Formula & Symmetry & Theory & Unscreened plasma energy of free electrons [eV] \\
\hline
BaIr2Ga6 & Immm & ML-r²SCAN & 3.9 \\
Y2In7Al12 & P-3 & ML-r²SCAN & 4.8 \\
AuSn2Bi & Cmcm & ML-r2SCAN+rVV10 & 5.6 \\
InHf4O2S & P-6m2 & ML-r²SCAN & 3.7 \\
Rh6AuZn2 & C2/m & ML-r²SCAN & 3.6 \\
Ba4Ni3C5 & C2/m & ML-r²SCAN & 1.4 \\
Au9In2Al & Cmcm & ML-r²SCAN & 6.4 \\
Ag2InBe & Pmm2 & ML-r²SCAN & 7.1 \\
La2Nb3Si4 & P2_1/c & ML-r²SCAN & 2.2 \\
Sn2Zn5Al & Cmcm & ML-r²SCAN & 6.0 \\
Ba3Pd2Cu4 & C2/m & ML-r²SCAN & 3.6 \\
ordered YRh2Ge0.5Si1.5 & P-4m2 & ML-r²SCAN & 4.2 \\
Nb8Si & Fmmm & ML-r²SCAN & 3.7 \\
ordered Sr3La3Mg4.5Cd3.5Pt2 & P6/mmm & ML-r²SCAN & 2.3 \\
Y2NiIr3Si4 & P-4m2 & ML-r²SCAN & 4.0 \\
Zr3KN4 & R-3m & ML-r²SCAN & 3.3 \\
Zn2PdCu & P4/mmm & ML-r²SCAN & 8.2 \\
LaZnIn2 & I4/mmm & ML-r²SCAN & 4.4 \\
LiW2Ge & Fm-3m & ML-r²SCAN & 5.2 \\
marcasite-type ruthenium dinitride & - & ML-r²SCAN & 4.2 \\
La3Pd2Pt2N3 & I4/mmm & ML-r²SCAN & 3.5 \\
Pd5Pt6Sb & Immm & ML-r²SCAN & 4.1 \\
Ba2RuAuN & P2 & ML-r2SCAN+rVV10 & 3.6 \\
FePtNiRu & Pmmm & ML-r²SCAN & 5.1 \\
ordered PtRhAs0.5P0.5 & C2 & ML-r²SCAN & 3.3 \\
Nb3Ga2Co3Ni4Pt3 & Cmm2 & ML-r²SCAN & 2.2 \\
La8Cu2Ir3Pt & P4/nmm & ML-r²SCAN & 2.5 \\
PtRhZn4 & C2/m & ML-r²SCAN & 6.5 \\
ZrCuSb & F-43m & ML-r2SCAN+rVV10 & 2.6 \\
LaCoLi4Si2 & P4/mmm & ML-r²SCAN & 2.2 \\
Y3Cu2Cd7 & Cmmm & ML-r²SCAN & 4.4 \\
Y6TaGePd4 & P4/mmm & ML-r²SCAN & 3.7 \\